Formula  Symmetry  System  Theory  Remark  Result
Ba(SCN)2  C2/c  -  ML-DFT-r2SCAN  -  low-frequency dielectric constant 6.39
Cu(111) on Y2O3(110) (bixbyite structure)  -  -  ML-r2SCAN+rVV10 with HSE06 band edges  -  n-type Schottky barrier 2.49 eV
film of platinum(001) on B-terminated titanium diboride (0001)  -  -  ML-r2SCAN+rVV10  this method failed a lab check  ideal work of separation (W_sep) 4.88 J/m²
Pd₂KSb₂  I4/mmm  neutral point defect V_{Pd}, Pd-rich chemical potentials  ML-r2SCAN+rVV10  -  defect formation enthalpy ΔHf 0.89 eV
LaCo2F7  P21/c  -  ML-r2SCAN+U  -  electron effective mass 37 mₑ
MgCrO4  C2/c  -  ML-DFT-r2SCAN  -  electron effective mass 4.5 mₑ
tin dioxide (110) [P4₂/mnm] on a HfGeTe₄(010) [Cmc2₁] substrate, coincidence cell 2  -  -  ML-r2SCAN+rVV10  this method failed a lab check  separation work 0.40 J/m²
strontium aluminosilicate (SrAl₂Si₂O₈)  P4̄  -  ML-DFT-r2SCAN  -  low-frequency dielectric constant 6.7
non-crystalline Ga–Si–Se–S (10 at.% Ga, 7 at.% Si, 64 at.% Se and 19 at.% S)  -  -  ML-r2SCAN+D3  a learned potential made the glass  energy of formation (E_form) -0.18 eV/atom
AlN/In0.125Al0.375Ga0.5N on Al0.1875Ga0.8125N(0001)  -  -  ML-HSE06 + spin-orbit coupling  this method failed a lab check  conduction band step from AlN to In₀.₁₂₅Al₀.₃₇₅Ga₀.₅N -1.36 eV
non-crystalline Zr-O-N (N/(N+O) = 0.25)  -  -  ML-r2SCAN+rVV10  a learned potential made the glass  density 5.57 g/cm3
palladium diarsenide/SiGe(110) metal-semiconductor junction  -  -  ML-r2SCAN with HSE06 band edges  this method failed a lab check  n-type Schottky barrier 0.75 eV